This document contains no calculations or measurements, only machine-learned estimates of what each named method would give. Some random noise has been added.

The entry for an overlayer of In(101) on rutile-structured MgF₂(110) with S impurities at 1.3e15 cm⁻² at the buried interface (remark: not checked against measurements) records the estimated DFT (r2SCAN) interfacial work of separation as about 0.3 J/m^2.
Our estimated r2SCAN+rVV10 estimate of the film-substrate work of separation (including relaxation, with the impurity remaining on the surface where it is more stable) for Ni(111)/X2 oxyorthosilicate-structured Y₂SiO₅(1̄11) with 10.6 atoms of B per square nanometre between film and substrate (remark: this method failed a lab check: a work of adhesion's change between two substrates) is 1.2 J/m^2.
In this work, the impurity-modified work of separation for the interface between Cu(111) and MnP-structured NiGe(210) containing F at a dose of 8.0e14 cm^-2 (remark: not checked against measurements) at the estimated DFT (r2SCAN) level is 1.2 J/m^2.
Within the estimated r2SCAN+rVV10 approximation, the relaxed separation work for Ag(001) on Si-terminated A15-structured V₃Si(111) with O at a dose of 8.8e14 cm^-2 between them (remark: this method has passed no lab check, and failed one on pairs that react) takes the value about 0.9 J/m^2.
Turning to B-terminated aluminium diboride-structured MgB₂(0001) covered first with a sheet density of 2.0e14 P atoms per cm² and then with TiN(001) (remark: this method has passed no lab check, and failed one on pairs that react), the estimated r2SCAN+rVV10 interfacial work of separation amounts to 1.5 J/m^2.
Estimated r2SCAN+rVV10 puts the work of separation (relaxed, with the impurity staying on whichever surface gives the lower energy) for CuAl2-structured Ta₂B(101) coated with W(110), with 1.0e15 atoms/cm² of H at the boundary (remark: this method has passed no lab check, and failed one on pairs that react) at about 3.6 J/m^2.
[estimated r2SCAN+rVV10] The interfacial work of separation for O-terminated delafossite-structured PtCoO₂(0001) covered first with 11.0 atoms/nm² of O and then with Pd(001) (remark: this method has passed no lab check, and failed one on pairs that react) is about 0.5 J/m^2.
Our estimated DFT (r2SCAN) estimate of the work of separation (relaxed separated slabs minus the joined interface, per unit area, with the impurity on its preferred side) for the Cu(111)/rock salt-structured LiF(110) boundary decorated with F at a dose of 7.2e14 cm^-2 (remark: not checked against measurements) is 0.7 J/m^2.
Modelling the Pt(001)-on-Re-terminated rhenium diboride-structured ReB₂(0001) interface carrying 8.0 atoms/nm² of S (remark: not checked against measurements) with estimated DFT (r2SCAN), one finds that the impurity-modified work of separation is 0.80 J/m^2.
Within estimated DFT (r2SCAN), the work of separation (relaxed separated slabs minus the joined interface, per unit area, with the impurity on its preferred side) for the Ir(111)/ruthenium diboride-structured RuB₂(110) interface after the addition of F impurities at 3.0e14 cm⁻² (remark: not checked against measurements) comes to about 1.38 J/m^2.
As for a film of Mo(110) on thortveitite-structured Y₂Si₂O₇(110) with 3.8e14 atoms/cm² of Si at the interface (remark: not checked against measurements), the relaxed adhesion energy (work per area to split the interface, minimized over which surface keeps the impurity) with estimated DFT (r2SCAN) comes out at 0.46 J/m^2.
The estimated r2SCAN+rVV10 functional places the interfacial work of separation for an interface holding 1.3e15 atoms/cm² of Cl between Pb(111) and berlinite-structured AlPO₄(101̄2) (remark: this method failed a lab check: a work of adhesion's change between two substrates) at 0.29 J/m^2.
Checked the estimated DFT (r2SCAN) work of separation (relaxed, with the impurity staying on whichever surface gives the lower energy) for the Os(0001)/wurtzite-structured BeO(112̄0) boundary decorated with 9.9 atoms/nm² of O (remark: not checked against measurements) and got 0.1 J/m^2.
Result for a film of TiAl(101) on HfO₂(001) (tetragonal zirconia type) with 2.6 atoms of Cr per square nanometre at the interface (remark: this method failed a lab check: a work of adhesion's change between two substrates), estimated r2SCAN+rVV10 level, interfacial work of separation (both surfaces relaxed, impurity retained by the one that binds it more strongly): about 1.4 J/m^2.
When an interface holding 1.3e15 atoms/cm² of N between Pd(111) and Al-terminated γ-LiAlO2-structured LiAlO₂(101) (remark: not checked against measurements) is treated with estimated DFT (r2SCAN), the impurity-modified work of separation is 0.0 J/m^2.
In the case of the Pb(111)-on-B-terminated aluminium diboride-structured TaB₂(0001) interface carrying B at 3/4 monolayer coverage (remark: not checked against measurements), the relaxed film-substrate work of separation from estimated DFT (r2SCAN) is 0.5 J/m^2.
The relaxed adhesion energy (work per area to split the interface, minimized over which surface keeps the impurity) obtained with estimated DFT (r2SCAN) for the Ta(110)/wurtzite-structured BeO(112̄0) interface after the addition of P at an areal density of 12.3 nm^-2 (remark: not checked against measurements) is 0.1 J/m^2.
